Machine-learning estimates, not calculations

estimated r2SCAN run on fcc Pt, I_Pt with a neighbouring V_Pt finished: hopping barrier for long-range diffusion = 1.29 eV